ML-r2SCAN meta-GGA predicts that Y4SbAsAl2 (P-6m2) has a reflectance (633 nm) of 42.7 %.
ML-r2SCAN meta-GGA gives PdPt2C (Amm2) a reflectance (633 nm) of 56.8 %.
ML-r2SCAN meta-GGA gives Rh5Be4Ge (P4/mmm) a reflectance (633 nm) of 50.1 %.
ML-r2SCAN meta-GGA predicts that NiPtSb₂ (C2/m) has a reflectance (633 nm) of 62.8 %.
ML-r2SCAN meta-GGA gives MgPd3Ag9 (C2/m) a reflectance (633 nm) of 67.2 %.
ML-r2SCAN meta-GGA predicts that Zn5Ru4Mg2 (C2/m) has a reflectance (633 nm) of 56.6 %.
ML-r2SCAN meta-GGA gives Mg₂NiCu₆ (R-3m) a reflectance (633 nm) of 72.3 %.
ML-r2SCAN meta-GGA predicts that U2GaAl3 (R-3m) has a reflectance (633 nm) of 59.2 %.
ML-r2SCAN meta-GGA gives F₂CaMg₉ (R-3m) a reflectance (633 nm) of 75.4 %.
ML-r2SCAN meta-GGA predicts that Au₅Zr (P-1) has a reflectance (633 nm) of 55.2 %.
ML-r2SCAN meta-GGA gives Zr₈V₇AsP₃S₁₂ (R-3m) a reflectance (633 nm) of 43.4 %.
ML-r2SCAN meta-GGA gives ZrAg₃Au₂ (Cmcm) a reflectance (633 nm) of 54.5 %.
ML-r2SCAN meta-GGA gives K₂Cu₄AlSi (P-3m1) a reflectance (633 nm) of 58.5 %.
ML-r2SCAN meta-GGA predicts that Cu3VRu2 (P4/mmm) has a reflectance (633 nm) of 66.8 %.
ML-r2SCAN meta-GGA gives Mn₃In₃AlGe₂ (P-62m) a reflectance (633 nm) of 62.7 %.
ML-r2SCAN meta-GGA predicts that La6CuNiPt2 (C2/m) has a reflectance (633 nm) of 62.8 %.
ML-r2SCAN meta-GGA gives Nb₅WZn₄ (P4/mmm) a reflectance (633 nm) of 57.3 %.
ML-r2SCAN meta-GGA gives Nb₃RhAs₂ (P4/mmm) a reflectance (633 nm) of 58.9 %.
ML-r2SCAN meta-GGA gives Y₂Ga₃CuAg (Immm) a reflectance (633 nm) of 53.8 %.
ML-r2SCAN meta-GGA predicts that NaPd₃Pb₅ (P-31m) has a reflectance (633 nm) of 66.7 %.
ML-r2SCAN meta-GGA predicts that Mg₂MnPd₅Au₄ (Cmm2) has a reflectance (633 nm) of 60.3 %.
ML-r2SCAN meta-GGA gives SbNbFe₄ (F-43m) a reflectance (633 nm) of 58.5 %.
ML-r2SCAN meta-GGA predicts that Pd₃Pt₄Cu (C2/m) has a reflectance (633 nm) of 76.1 %.
ML-r2SCAN meta-GGA gives Sc₂Co₃In (P6₃/mmc) a reflectance (633 nm) of 57.7 %.
ML-r2SCAN+U gives Sr₄NiSb₃O₁₂ (Im-3m) a reflectance (633 nm) of 7.2 %.
ML-r2SCAN meta-GGA predicts that InCu2Si2 (P4/nmm) has a reflectance (633 nm) of 64.2 %.
ML-r2SCAN meta-GGA predicts that Y₆Ga₂Zn (Immm) has a reflectance (633 nm) of 54.6 %.
ML-r2SCAN meta-GGA gives Ca₂ZrMnV₁₂Au₄ (P2₁/m) a reflectance (633 nm) of 57.8 %.
ML-r2SCAN meta-GGA predicts that Tm₄Zn₅Pt₆ (Cmc2₁) has a reflectance (633 nm) of 60.3 %.
ML-r2SCAN+rVV10 predicts that Sc5Sb4Te (I4/m) has a reflectance (633 nm) of 42.0 %.
ML-r2SCAN meta-GGA predicts that Ca₃Zn₂As₄ (C2/m) has a reflectance (633 nm) of 34.0 %.
ML-r2SCAN meta-GGA predicts that half-Heusler ZrNiSb has a reflectance (633 nm) of 35.5 %.